Estimated by a model fitted to DFT

Formula  Space group  Case  Functional  Remark  Transition level above valence band (-1/-3) [eV]
monoclinic HfO2  P2_1/c, #14  missing Hf atom neighboring Al substituting for Hf  ML-predicted HSE06  shallow levels aren't counted  2.05